Neural-network predictions for possibly hypothetical materials

Formula; Symmetry; Case; Method; Remark; Result
As3Fe3S8 (01-12) surface; R-3m; -; ML-r2SCAN+rVV10; -; surface energy σ 0.4 J/m^2
amorphous GaS (atomic ratio Ga:S = 33:67); -; -; ML-r2SCAN+rVV10; a learned potential made the glass; mass density 3.1 g/cm^3
Mg5Zr9C14 (11-3) surface; C2/m; -; ML-r2SCAN meta-GGA; -; work function φ 3.7 eV
rhombohedral CdCl2(0001)/hexagonal Sc5Si3(0001) junction, lattice match 2; -; -; ML-r2SCAN+rVV10; this method failed a lab check; W_sep 1.6 J/m^2
Ca2Pd6B; P4/mmm; -; ML-r2SCAN meta-GGA; -; E_f -0.6 eV atom⁻¹
film of Ta on α-Ga2O3(0001); -; -; ML-r2SCAN with HSE06 band edges; this method failed a lab check; n-type SBH 0.2 eV
tetragonal BaCu2O2(001)/cubic Si(110) junction; -; -; ML-r2SCAN+rVV10; this method failed a lab check; W_sep 1.6 J/m^2
Zr4PtIr3; I4/mmm; (213) surface; ML-r2SCAN meta-GGA; -; surface energy σ 1.7 J/m^2
amorphous C53Si47 at 2.637 g/cm³; -; -; ML-r2SCAN meta-GGA; a learned potential made the glass; zero-frequency dielectric constant 12
Li3NbTe2Se2; Cmm2; -; ML-r2SCAN+rVV10; -; effective mass of a hole (m*_h) 0.9 m_e
ZrTi2Tl4VPt4; P-43m; -; ML-r2SCAN meta-GGA; -; K_0 126 GPa
Li4SrP2; R-3m; point defect Mg_Li; ML-r2SCAN with HSE06 band edges; further charges may be stable; charge-state transition level (+1/0) referenced to the VBM 1.6 eV
amorphous S42Y32Al26 oxide; -; -; an ML model of a learned potential; -; mass density 3.6 g/cm^3
Co(0001)/monolayer HfS2; -; -; ML-r2SCAN+rVV10; -; unrelaxed work of separation W_sep 1.2 J/m^2
Mg2TeSe; Cm; point defect Se_Mg; ML-r2SCAN+rVV10 with HSE06 band edges; further charges may be stable; charge-state transition level (+1/0) referenced to the VBM 0.7 eV
Co2TiIn; P6_3/mmc; -; ML-r2SCAN meta-GGA; -; ω_p 2.2 eV